compound & symmetry & method & result \\
\hline
Ti2Co2Si3Te4 & P2 & ML-r2SCAN & orientation-averaged linear expansion coefficient α(300 K) 11 ppm/°C \\
MgPtO₃ (magnesium platinum oxide) & #63 & ML-r2SCAN, quasi-harmonic to first order & r2SCAN-calculated average linear thermal expansivity at T = 300 K 9 ppm/°C \\
Mn7Al9 & I4/mmm & ML-r2SCAN & orientation-averaged linear expansion coefficient α(300 K) 14 ppm/°C \\
K₂ZnSi₄O₁₀ & #19 & ML-r2SCAN, quasi-harmonic to first order & r2SCAN-calculated average linear thermal expansivity at T = 300 K 11 ppm/°C \\
intermetallic Mo₃Ga & #223 & ML-r2SCAN, quasi-harmonic to first order & r2SCAN-calculated average linear thermal expansivity at T = 300 K 6 ppm/°C \\
iron trigallide & #221 & ML-r2SCAN & orientation-averaged linear expansion coefficient α(300 K) 15 ppm/°C \\
intermetallic Al₃CuAg₄Pd₆ & #6 & ML-r2SCAN & orientation-averaged linear expansion coefficient α(300 K) 15 ppm/°C \\
FAu₃In₃ & #59 & ML-r2SCAN & orientation-averaged linear expansion coefficient α(300 K) 18 ppm/°C \\
Nb₅S₄ (niobium sulfide) & #12 & ML-r2SCAN & orientation-averaged linear expansion coefficient α(300 K) 9 ppm/°C \\
Ta₂C₃ (tantalum carbide) & #166 & ML-r2SCAN & orientation-averaged linear expansion coefficient α(300 K) 6 ppm/°C \\
tantalum(III) nitride & #187 & ML-r2SCAN, quasi-harmonic to first order & r2SCAN-calculated average linear thermal expansivity at T = 300 K 4 ppm/°C \\
Sc2Si4O11 & C2/c & ML-r2SCAN, quasi-harmonic to first order & r2SCAN-calculated average linear thermal expansivity at T = 300 K 3 ppm/°C \\